amorphous Co42B38Si15Nb5 oxide
functional: ML-r2SCAN+rVV10
remark: a learned potential made the glass
gravimetric density: 3.38 g/cm^3